Surrogate-model predictions:

| Formula | Symmetry | Case | Functional | Remark | Result |
|---|---|---|---|---|---|
| (001) MgAgAl surface | Amm2, no. 38 | - | ML-r2SCAN | - | work function φ 4.05 eV |
| non-crystalline B0.63Si0.14Ta0.14H0.09 (2.463 g/cm3) | - | - | ML-r²SCAN+rVV10 | a learned potential made the glass | formation energy per atom 0.08 eV/atom |
| La4Mg3Zn | P-3 | - | ML-PBEsol | - | shear modulus 17.1 GPa |
| BaCo2Si2 | I4/mmm, no. 139 | - | ML-r2SCAN | - | electrical resistivity at 300 K 19.7 uOhm cm |
| (001) AgInF4 surface | P4/mmm, no. 123 | from the bulk band edges | ML-r2SCAN | - | IP 5.80 eV |
| (0001) TmHfB4 surface | P6/mmm, no. 191 | - | ML-r2SCAN | - | work function φ 3.24 eV |
| Ni3W electrode on a-HfSiO4 | - | - | ML-r2SCAN | a learned potential made the glass; this method failed a lab check | effective work function (EWF) 4.48 eV |
| Zn0.625Hg0.375S/Ga0.5625Al0.4375As heterostructure on a (001) GaAs substrate | - | - | ML-HSE06 with spin–orbit coupling | this method failed a lab check | conduction band offset E_c(Al0.4375Ga0.5625As) − E_c(Hg0.375Zn0.625S) 0.98 eV |